Neural-network predictions for materials that may not exist

When orthorhombic Mg₃TlZn₂GaHgTe₈ (0 1 1) (No. 38) is calculated with ML-r2SCAN, the ionization energy is 5.4 eV.
We ran ML-r2SCAN with HSE06 band edges on chromium incorporated on the aluminum sublattice in tetragonal AgAl₃As₂Se₂ (No. 115) (in the growth that favours it most) (remark: further charges may be stable) and found that its formation energy with Fermi level in mid gap is 1.4 eV.
When Ag2MgSnO4 (Pc) is calculated with ML-HSE06, the predicted band gap is 1.6 eV.
We ran ML-r2SCAN on non-crystalline Si₂₃.₃Ca₅.₅La₄.₄Ga₃.₃O₆₃.₆ (remark: a learned potential made the glass) and found that its static dielectric constant is 8.
We ran ML-HSE06 on Au on Y's site in YAgTe2 (P212121) (remark: further charges may be stable) and found that its transition level above valence band (0/-1) is 0.1 eV.
We ran ML-r2SCAN+U on AgPdCrO4 (P4122) and found that its bulk modulus is 162 GPa.
When nitrogen incorporated on the oxygen sublattice in orthorhombic Ba₂Y(CO₃)₂F₃ (No. 60) (in the growth that favours it most) is calculated with ML-r2SCAN with HSE06 band edges (remark: further charges may be stable), the formation energy with Fermi level in mid gap is 2.4 eV.
We ran ML-r2SCAN on monoclinic Na₂Li₉PuUN₇ (No. 10) and found that its hole mass is 2.7 m_e.